These calculated values have been blurred a little, so none is exact

Within approximate HSE06, a vacancy of N next to interstitial H in BN (F-43m) (remark: v_N–H_i can rearrange into a lower defect; v_N can rearrange into a lower defect) is found to have an association energy (neutral pair from neutral constituents, positive means attraction) of 5.6 eV. Within approximate HSE06, Sc(Ga)–Nᵢ in wurtzite gallium nitride (P6₃mc) is found to have an association energy (Sc(Ga)× + Nᵢ•• → (Sc(Ga)-Nᵢ)••, positive means attraction) of 0.21 eV. N(O)–Zn(Al) in sapphire (aluminum oxide) was studied in approximate HSE06, where its association energy (N(O)• + Zn(Al)′ → (N(O)-Zn(Al))×, positive means attraction) equals 0.29 eV. N on O's site next to Si on Ge's site in rutile GeO2 (P42/mnm) was studied in approximate HSE06 (remark: N_O–Si_Ge(+4) has rearranged away from the named sites; the host may rearrange around N_O(+4)), where its association energy (N(O)•••• + Si(Ge)× → (N(O)-Si(Ge))••••, positive means attraction) equals 1.83 eV.